Estimates from a network trained on simulations for possibly hypothetical materials

According to ML-r2SCAN+U shifted to the HSE06 gap, CeLi2CsBr6 (R-3) has an Abbe number of 49.5.
According to ML-r2SCAN+U+rVV10 shifted to the HSE06 gap, MgH10As4O16 (P-1) has an Abbe number of 59.3.
According to ML-r2SCAN shifted to the HSE06 gap, TcRaF6 (R-3m) has an Abbe number of 63.
At the ML-r2SCAN shifted to the HSE06 gap level, LaGdP2O8 (I-4m2) shows an Abbe number of 81.
According to ML-r2SCAN shifted to the HSE06 gap, MoInF4 (P3121) has an Abbe number of 13.2.
At the ML-r2SCAN+rVV10 shifted to the HSE06 gap level, C10H12N2O6S2 (P21/c) shows an Abbe number of 18.5.
At the ML-r2SCAN shifted to the HSE06 gap level, SrP2O6 (P-31m) shows an Abbe number of 87.
At the ML-r2SCAN shifted to the HSE06 gap level, Y4GeO8 (Pnma) shows an Abbe number of 46.8.
According to ML-r2SCAN shifted to the HSE06 gap, Li5Ba9Yb7O21F2 (P1) has an Abbe number of 58.3.
According to ML-r2SCAN shifted to the HSE06 gap + SOC, Y3ONSe2 (C2/m) has an Abbe number of 13.2.
At the ML-r2SCAN shifted to the HSE06 gap level, BaTiF6 (R-3) shows an Abbe number of 57.6.
According to ML-r2SCAN shifted to the HSE06 gap, Bi4AgF13 (I-4) has an Abbe number of 48.2.
At the ML-r2SCAN shifted to the HSE06 gap + SOC level, Au2GeMoO6 (P4/nmm) shows an Abbe number of 9.7.
At the ML-r2SCAN+U+rVV10 shifted to the HSE06 gap level, Ni5Sr5Br12Cl8 (P31) shows an Abbe number of 22.3.
According to ML-r2SCAN+rVV10 shifted to the HSE06 gap, SrSHBr (P63mc) has an Abbe number of 31.7.
According to ML-r2SCAN+rVV10 shifted to the HSE06 gap, S7H19BrN2 (P21) has an Abbe number of 27.6.